Estimated by a model fitted to DFT

estimated r2SCAN gives vacancy-mediated As diffusion in SiC [F-43m] (3C, on C's site, paired with a vacancy of C, charge -2) a migration energy of 4.06 eV.